These calculated values have been blurred a little, so none is exact

## 2H-WSe2 [P63/mmc], O on Se's site next to interstitial H
approximate HSE06 results
complex binding energy for neutral defects (energy released on pairing): 0.09 eV

## Si [Fd-3m], Zn migration by the interstitial mechanism, diamond-cubic, charge +2
approximate HSE06 results
migration barrier in all three dimensions: 0.34 eV